Machine-learning estimates, not calculations

When a VRh$_3$(100)/Ta$_3$N$_5$(110) stack is calculated with surrogate r2SCAN+rVV10 (remark: this method failed a lab check: work of separation), the work of separation is 3.1 J/m². When a TaO$_2$(101)/Nb$_3$B$_4$(001) stack is calculated with surrogate r2SCAN+rVV10, the work of separation is 3 J/m². When a CeO$_2$(111)/Bi$_2$O$_2$Se(112) stack is calculated with surrogate r2SCAN+rVV10, the work of separation is 0.6 J/m². We ran surrogate r2SCAN+rVV10 on an ErMg(110)/Co$_2$B(101) stack and found that its work of separation is 3.6 J/m². We ran surrogate r2SCAN+rVV10 on a RuAl(100)/ScNi$_2$(100) stack and found that its work of separation is 4.9 J/m². We ran surrogate r2SCAN+rVV10 on a Co$_2$FeAl(100)/InTe(100) stack and found that its work of separation is 2.2 J/m². We ran surrogate r2SCAN+rVV10 on an YB$_4$(110)/Pt$_2$Si$_3$(0001) stack and found that its work of separation is 3.3 J/m². When Fm-3m TaN(100) on P42/mnm FeGa3(001) is calculated with surrogate r2SCAN+rVV10 (remark: this method failed a lab check: work of separation), the work of separation is 2.3 J/m². When a Sm$_2$O$_2$Se(01$\bar{1}$1)/BeO(11$\bar{2}$0) stack is calculated with surrogate r2SCAN+rVV10, the work of separation is 0.8 J/m². We ran surrogate r2SCAN+rVV10 on F-43m AlSb(110) on R-3m CdCN2(01-12) and found that its work of separation is 0.6 J/m². When Pnma TiB(001) on Pm-3n V3Sb(100) is calculated with surrogate r2SCAN+rVV10, the work of separation is 4.5 J/m². When a NbRh$_3$(110)/TiSb$_2$(101) stack is calculated with surrogate r2SCAN+rVV10, the work of separation is 3.6 J/m². When a CsS(101)/ZnF$_2$(100) stack is calculated with surrogate r2SCAN+rVV10, the work of separation is 0.4 J/m². We ran surrogate r2SCAN+rVV10 on a MoP$_2$(010)/BaTiF$_6$(11$\bar{2}$0) stack (remark: this method failed a lab check: work of separation) and found that its work of separation is 0.2 J/m². We ran surrogate r2SCAN+rVV10 on a TaGe$_2$(0001)/hexagonal La(0001) stack and found that its work of separation is 2.8 J/m². We ran surrogate r2SCAN+rVV10 on a LaRu$_2$(100)/PdGa(100) stack and found that its work of separation is 2.8 J/m². When an Al(111)/BaO$_2$(001) stack is calculated with surrogate r2SCAN+rVV10 (remark: this method failed a lab check: work of separation), the work of separation is 3.3 J/m². We ran surrogate r2SCAN+rVV10 on a Fe(110) coating on Si-terminated Mo$_5$Si$_3$(110) (W5Si3 type) (remark: this method has passed no lab check, and failed one on pairs that react) and found that its work of separation is 4.5 J/m². When Pnma Pt2Ge3(100) on F-43m SiC(111)A is calculated with surrogate r2SCAN+rVV10 (remark: this method failed a lab check: work of separation), the work of separation is 3.6 J/m². When a Pd(110)/NaInS$_2$(10$\bar{1}$4) stack is calculated with surrogate r2SCAN+rVV10 (remark: this method failed a lab check: work of separation), the work of separation is 1.7 J/m². When a Nb$_3$Te(100)/Sr$_2$B$_2$O$_5$(001) stack is calculated with surrogate r2SCAN+rVV10 (remark: this method failed a lab check: work of separation), the work of separation is 1.4 J/m². We ran surrogate r2SCAN+rVV10 on a ZrGe(110)/TmMg(100) stack and found that its work of separation is 2.5 J/m². We ran surrogate r2SCAN+rVV10 on a Rb$_2$CaH$_4$(001)/BAs(110) stack and found that its work of separation is 0.3 J/m². We ran surrogate r2SCAN+rVV10 on a Nb(110)/ScRh$_3$(111) stack and found that its work of separation is 4.7 J/m². When Fm-3m Rh2P(110) on Fm-3m Li2S(110) is calculated with surrogate r2SCAN+rVV10 (remark: this method failed a lab check: work of separation), the work of separation is 1.6 J/m². We ran surrogate r2SCAN+rVV10 on a SiC(110) (F$\bar{4}$3m)/BaF$_2$(110) stack and found that its work of separation is 1.4 J/m². When a W(110) coating on SiC(110) (zinc blende structure) is calculated with surrogate r2SCAN+rVV10 (remark: this method failed its lab check), the work of separation is 4 J/m². We ran surrogate r2SCAN+rVV10 on P63/mmc NbSe2(0001) on R-3m RbDyO2(0001) (remark: this method failed a lab check: work of separation) and found that its work of separation is 0.5 J/m². We ran surrogate r2SCAN+rVV10 on a NiSi(001)/ZrB$_2$(11$\bar{2}$0) stack and found that its work of separation is 3.7 J/m². When P63/mmc PtSb(10-10) on P63/mmc Nb4AlC3(0001) is calculated with surrogate r2SCAN+rVV10, the work of separation is 3 J/m². We ran surrogate r2SCAN+rVV10 on a ZnCO$_3$(10$\bar{1}$4)/PbCl$_2$(001) stack and found that its work of separation is 0.5 J/m². When an Er(0001)/Nb$_2$C(201) stack is calculated with surrogate r2SCAN+rVV10, the work of separation is 3.7 J/m².